Surrogate-model predictions

With ML-r2SCAN+rVV10, we obtain for cubic HoRh(100) on an orthorhombic CaH2(100) substrate (remark: this method failed a lab check: work of separation) a work of interfacial separation of 2.2 J/m^2.
With ML-r2SCAN+rVV10, we obtain for the fluorite-type BaF2(110)/TiAl(101) interface (remark: this method failed a lab check: a work of adhesion's change between two substrates) a work of separation (WoS) of 0.63 J/m^2.